A fitted model's guesses for possibly hypothetical materials

Formula & Space group & System & Functional & Remark & Result \\
\hline
SrGeSe3 & C2/c, No. 15 & Se self-interstitial (Se_i), growth conditions giving the lowest defect formation energy & ML-r2SCAN with HSE06 band edges & further charges may be stable & formation energy with the Fermi level at midgap 0.88 eV \\
HoIrO4 & I41/amd, No. 141 & (112) slab & ML-DFT-r2SCAN & 4f levels left out & valence band maximum below the vacuum level 5.60 eV \\